| crystal | space group | case | theory | remark | result |
|---|---|---|---|---|---|
| Au₂CdSn | Pm | - | ML-r2SCAN | - | bulk resistivity at room temperature 13 μΩ-cm |
| Ta₂Co/Ge (111) interface | - | - | ML-r²SCAN with HSE06 band edges | this method failed a lab check | n-type SBH 0.6 eV |
| Ca₂SnF₈ | C2/m | - | ML-HSE06 | - | estimated band gap 7.1 eV |
| ZrNiAg | Cmcm | neutral Ni vacancy (VNi), Ni-rich | ML-r2SCAN | - | formation energy E_f 1.7 eV |
| Zn₂SnO₄ | P4₁22 | H in an interstitial position (Hᵢ), in the growth limit that most favours this defect | ML-r²SCAN with HSE06 band edges | further charges may be stable | energy of defect formation with the Fermi level at the gap centre 0.0 eV |
| amorphous La0.6Ca0.4O0.79N0.34 on GaN | - | - | ML-r²SCAN with hybrid band edges | a learned potential made the glass; this method failed a lab check | conduction-band offset ΔE_c (La₀.₆Ca₀.₄O₀.₇₉N₀.₃₄ minus GaN) 0.4 eV |
| 4H-SiC/a-B₀.₆Ti₀.₄O₁.₄₆N₀.₁₆ interface | - | - | ML-r²SCAN with hybrid band edges | a learned potential made the glass; this method failed a lab check | conduction-band offset ΔE_c (B₀.₆Ti₀.₄O₁.₄₆N₀.₁₆ minus 4H-SiC) 0.4 eV |
| Ta₂O₅–GeO₂–PbO–SrO glass (31.6 mol% Ta₂O₅, 36.8 mol% GeO₂, 25 mol% PbO, 6.6 mol% SrO) | - | - | ML-r²SCAN+rVV10 | a learned potential made the glass | modulus of elasticity 64 GPa |
| Tl₂In₁₄Te₃S₂₁ | C2 | - | ML-r2SCAN | - | static dielectric constant κ 13 |
| Fr2Rb5Ba3As3O20 | R3 | - | ML-r2SCAN | - | electronic dielectric permittivity ε_el (r2SCAN meta-GGA) 2.7 |
| amorphous SiO2/HfO2 with an oxide layer of 50% Mo and 50% Mg | - | - | ML-r2SCAN | a learned potential made the glass; this method failed a lab check; the HfO2 is largely crystalline | threshold voltage shift ΔV_th -0.24 V |
| P6/mmm YCu5(10-10) on Cmcm BaPdS2(010) | - | - | ML-r²SCAN+rVV10 | this method failed a lab check | work of separation 1.9 J/m^2 |
| TaV₂/GaP (001) interface | - | - | ML-r²SCAN with HSE06 band edges | this method failed a lab check | n-type SBH 1.2 eV |
| Ba₃ScNi₂O₉ | P6₃mc | - | ML-r²SCAN+U | - | effective mass of a hole (m*_h) 5 m_0 |
| Ta₂O₅–SiO₂–TiO₂ glass (70.9 mol% Ta₂O₅, 15.4 mol% SiO₂, 13.7 mol% TiO₂) | - | - | ML-r2SCAN | a learned potential made the glass | static dielectric constant 17 |
| LaMoN₃ | Cmcm | - | ML-r2SCAN | - | electron effective mass m* 0.9 m_0 |
| amorphous Zn73Ta15Ge12 oxide | - | - | ML-r2SCAN | a learned potential made the glass | static dielectric constant 14 |
| InSb | F-43m | Sn substitutional on In (SnIn) | ML-HSE06 | further charges may be stable | E(1+/0) - E_VBM 0.4 eV |
| SiO₂/HfO₂ (amorphous, oxide dipole layer with U/Al = 75/25) | - | - | ML-r2SCAN | a learned potential made the glass; this method failed a lab check; the HfO2 is largely crystalline | threshold voltage shift ΔV_th -0.12 V |
| Sn₂MnTe₃ | Cc | - | ML-r²SCAN+rVV10 | without LO-TO splitting | highest optical phonon frequency at Γ 173 cm⁻¹ |
| Lu₄IrRu₃O₁₄ | Fd-3m | temperature: 300 K | ML-r2SCAN | - | k_L (no isotope scattering) 4 W/(m K) |
| ScTaRePt₅ | Ibam | V_Ta migration, path: the easiest | ML-r²SCAN on a learned potential's paths | - | diffusion barrier 2.9 eV |
| amorphous SiO2/HfO2 with an oxide layer of 75% Sn and 25% V | - | - | ML-r2SCAN | a learned potential made the glass; this method failed a lab check; the HfO2 is largely crystalline | threshold voltage shift ΔV_th -0.08 V |
| junction between β-(In₀.₁₂₅Ga₀.₈₇₅)₂O₃ and β-Al₁.₂₅In₀.₅Ga₀.₂₅O₃, coherently strained to (−201)-oriented β-In₀.₂₅Ga₁.₇₅O₃ | - | - | an ML model of a dielectric-dependent hybrid + SOC | this method failed a lab check | electron barrier from β-In₀.₂₅Ga₁.₇₅O₃ into β-Al₁.₂₅In₀.₅Ga₀.₂₅O₃ 0.7 eV |
| Sc₃Ni/a-ZrO₂ | - | - | ML-r2SCAN | a learned potential made the glass | rigid work of separation 4.6 J/m^2 |
| Ca₃Hf₄ZrN₇ | Imma | - | ML-r2SCAN | - | bulk resistivity at room temperature 28 μΩ-cm |
| amorphous Ta80Al20 oxide | - | - | ML-r²SCAN with HSE06's shift | a learned potential made the glass; this method failed a lab check | estimated E_Tauc 4.7 eV |
| junction between InGaAs (In content 75%) and In₀.₆₈₇₅Al₀.₃₁₂₅As₀.₄₃₇₅P₀.₅₆₂₅, coherently strained to (001)-oriented GaAs | - | - | ML-HSE06 + SOC | this method failed a lab check | electron barrier from In₀.₇₅Ga₀.₂₅As into In₀.₆₈₇₅Al₀.₃₁₂₅As₀.₄₃₇₅P₀.₅₆₂₅ 0.6 eV |
| Sr₂AlNbO₆ | I4/m | - | ML-r2SCAN | - | ΔE_f -3.3 eV atom⁻¹ |
| MgIn2S4 | C2/m | - | ML-r2SCAN | - | electronic dielectric permittivity ε_el (r2SCAN meta-GGA) 5.8 |
| Ta4Pt2CS | P4mm | - | ML-r2SCAN | - | ω_p 4.1 eV |
| LaMnOSe₂ | C2/m | - | ML-r2SCAN | - | estimated band gap 0.0 eV |